Approximate values: calculated results with some random noise added.

Note that the approximate r²SCAN energy change on moving the impurity from the main interface site to the P site in the first atomic layer of In<sub>0.5</sub>Ga<sub>0.5</sub>P for interfacial P-site Bi in the In<sub>0.5</sub>Al<sub>0.5</sub>P/In<sub>0.5</sub>Ga<sub>0.5</sub>P(001) heterostructure (1.55 × 10¹⁴ atoms per square centimeter) is 0.11 eV.
For the InSb<sub>0.75</sub>As<sub>0.25</sub>/Ga<sub>0.3125</sub>In<sub>0.6875</sub>Sb heterojunction grown on In<sub>0.8125</sub>Ga<sub>0.1875</sub>Sb(001) (remark: a layer has next to no gap), approximate HSE06 + SOC gives the electron barrier from InAs<sub>0.25</sub>Sb<sub>0.75</sub> into In<sub>0.6875</sub>Ga<sub>0.3125</sub>Sb as about 0.18 eV.
For reference, the approximate r2SCAN+rVV10 with HSE06 band edges φ<sub>Bp</sub> for Pbcn W2C(010) on P63mc BeO(10-10) (remark: this method failed a lab check: a barrier's change between two metals on one substrate) is 4.16 eV.
The short answer is that the approximate r²SCAN max. E<sub>TS</sub> over solute jumps for Sc migration by the vacancy mechanism in In2O3 (Ia-3, bixbyite, on In's site, paired with a vacancy of In, charge -3) is 2.0 eV.
Next is Te in place of Ge or Si at the interface of Ge on Si(111) (1.95×10¹⁴ per cm²), where approximate r²SCAN puts the total energy with the impurity replacing Ge in the first atomic layer of Ge minus that with it at the main interface site at 0.25 eV.
We report the approximate r²SCAN 3D migration energy barrier E<sub>m</sub> for C migration by the vacancy mechanism in SrTiO3 (I4/mcm, tetragonal, on O's site, paired with a vacancy of O, charge 0) as 2.6 eV.
We report the approximate HSE binding energy of the complex (neutral defects, isolated defects minus complex) for fluorine substituting for oxygen complexed with fluorine substituting for oxygen in m-ZrO<sub>2</sub> as about -0.3 eV.
The approximate r²SCAN prediction for the relative energy (substituting for Sb in atomic layer 3 of GaSb, vs. main interface site) of Bi in place of Sb at the interface of InAs on GaSb(001) (1.33×10¹⁴ per cm²) is 0.00 eV.
